# Estimates from a network trained on simulations for real and hypothetical materials

ML-r2SCAN run on KLaTe4 (101) surface (P4/nbm) finished: valence band maximum below the vacuum level = 4.24 eV
ML-r2SCAN run on nickel(II) oxide (111) surface (Fm-3m) finished: valence band maximum below the vacuum level = 5.08 eV
ML-r2SCAN+rVV10 run on BaCdSe2 (212) surface (Pnma) finished: valence band maximum below the vacuum level = 4.92 eV
ML-r2SCAN run on nickel diphosphide (100) surface (C2/c) finished: valence band maximum below the vacuum level = 5.23 eV
ML-r2SCAN run on RbSb3O8 (001) surface (P2_1/m) finished: valence band maximum below the vacuum level = 5.86 eV
ML-r2SCAN+rVV10 run on BaS8 (001) surface (C2/c) finished: valence band maximum below the vacuum level = 5.45 eV
ML-r2SCAN run on lithium zirconium nitride (001) surface (Pmma) finished: valence band maximum below the vacuum level = 3.53 eV
ML-r2SCAN run on Sr3TiGa4O11 (P63/mmc), (10-10) surface finished: valence band maximum below the vacuum level = 5.39 eV
ML-r2SCAN+rVV10 run on AuInS2 (010) surface (Iba2) finished: valence band maximum below the vacuum level = 6.15 eV
ML-r2SCAN+U+rVV10 run on AlTi2O4 (120) surface (I-4) finished: valence band maximum below the vacuum level = 3.78 eV
ML-r2SCAN+rVV10 run on CsRb2AuPb2Al2 (110) surface (Pmmn) finished: valence band maximum below the vacuum level = 2.06 eV
ML-r2SCAN+rVV10 run on RaSb2TeS2 (01-12) surface (P-3m1) finished: valence band maximum below the vacuum level = 4.14 eV
ML-r2SCAN run on CrAmTeO6 (2-1-14) surface (P-31c) finished: valence band maximum below the vacuum level = 4.89 eV
ML-r2SCAN run on ordered Zn0.5Mg0.5S (112) surface (P-4m2) finished: valence band maximum below the vacuum level = 6.53 eV
ML-r2SCAN run on PdAlPaO6 (0001) surface (P312) finished: valence band maximum below the vacuum level = 7.58 eV
ML-r2SCAN+rVV10 run on Li12Mg7Hg2Ge3Se9 (100) surface (P-1) finished: valence band maximum below the vacuum level = 3.92 eV
ML-r2SCAN+rVV10 run on Cd(H2PO2)2 (C2/c), (001) surface finished: valence band maximum below the vacuum level = 6.90 eV
ML-r2SCAN run on PbBe5O4(BO3)2 (10-14) surface (P6_3/mcm) finished: valence band maximum below the vacuum level = 6.63 eV
ML-r2SCAN+U+rVV10 run on CuMnGaO3 (11-20) surface (P3m1) finished: valence band maximum below the vacuum level = 4.74 eV
ML-r2SCAN run on Gd3MoO6(InO3) (P6_3), (11-20) surface finished: valence band maximum below the vacuum level = 5.53 eV
ML-r2SCAN run on Ba2La2MgZr3O12 (11-26) surface (R-3m) finished: valence band maximum below the vacuum level = 5.00 eV
ML-r2SCAN run on MgZrRhAl (100) surface (F-43m) finished: valence band maximum below the vacuum level = 3.44 eV
ML-r2SCAN run on LiGe2BO6 (101) surface (Fmm2) finished: valence band maximum below the vacuum level = 7.24 eV
ML-r2SCAN run on cadmium thioaluminate (210) surface (I-4) finished: valence band maximum below the vacuum level = 6.51 eV